ML estimates for known or invented materials:

* I4/mmm SnF4(001) on P21/c Ba2TiO4(001): ML-r2SCAN+rVV10 closest atomic contact across the interface 2.6 Å
* Hf<sub>6</sub>MnSn<sub>2</sub> in P-62m: ML-DFT-r2SCAN volume-normalized absorption cross section of a small nanosphere in water (400–700 nm) 15 μm²/μm³
* Mg<sub>3</sub>Pd<sub>2</sub>Ga in P4/mmm: ML-DFT-r2SCAN imaginary dielectric function ε<sub>2</sub> (interband only) at 0.5 eV 81
* monoclinic Sr2MnInS5 in P21: ML-GW (G₀W₀@r2SCAN) estimated lowest direct bandgap 1.6 eV
* Se<sub>2</sub>TeO<sub>5</sub> in Cmcm: ML-r2SCAN+rVV10 dE_g/dP -41 meV/GPa
* Zr<sub>5</sub>Sc<sub>3</sub>CrCd<sub>12</sub>Mo<sub>3</sub> in P-43m: ML-DFT-r2SCAN imaginary dielectric function ε<sub>2</sub> (interband only) at 3 eV 15
* Sr<sub>3</sub>SbN in Pm-3m: ML-DFT-r2SCAN ionic dielectric constant 22
* amorphous Bi<sub>18</sub>Ti<sub>12.8</sub>Ga<sub>4</sub>Ta<sub>1.8</sub>O<sub>63.3</sub>: ML-r2SCAN+rVV10 (remark: a learned potential made the glass) mean bond distance 2.13 Å
* KNbF<sub>6</sub> in R-3: ML-DFT-r2SCAN hole density-of-states effective mass 31 m_e
* Y2NiGe2 in P4/mbm: ML-DFT-r2SCAN real part of the dielectric function at 633 nm 7
* CaLaNi2Si4 in Amm2: ML-DFT-r2SCAN theoretical density 4.9 g/cm^3
* MoNi<sub>4</sub> in Immm: ML-DFT-r2SCAN relative change in magnetic moment per unit volumetric strain, (dM/M)/(dV/V) 6.4